Estimates, from a fitted model

# ML-estimated highest phonon frequency [cm-1]
TlH4PCl4, 2100
Br0.86Cl0.14, 380
cesium hexafluoroscandate, 460
Zr4AlC3, 620
mercury bismuth sulfide Hg2Bi2S5, 320
trigonal cesium indium bromide Cs3In2Br9 (#164), 220
tetragonal NaLaMo2O8 (#88), 890
K2Cu3P4S12F4 (P21/c), 730
CeN6, 2200
sodium lithium platinum sulfide Na3LiPt2S6, 390
rhombohedral BiCsTe3O8 (#148), 770
Sr3Ta2HgO9, 850
YbAs4O8, 880
strontium scandium indium oxide Sr2ScInO5, 710
samarium molybdenum carbide Sm2Mo2C3, 810
rubidium osmium iodide Rb2OsI6, 190
magnesium molybdenum carbide MgMoC2, 860
LiCrH4C4O10, 2700
RbNbH4O, 2300
NaScCo2I6Cl4, 350
YbP6, 520
rubidium cesium palladium carbide RbCsPdC2, 1800
Nd2N2.939O0.01, 830
lanthanum magnesium germanide La6Mg23Ge, 270
SnFe2Er3H3O7, 1500
NdTlS2, 240
Al7Se10, 420
NiP2F12, 970
Eu-Ag-Sn compound EuAgSn, 150
potassium lead chloride K3Pb4Cl11, 210
FePS4, 600
Cu0.05Hf0.75Zr0.25Se2, 240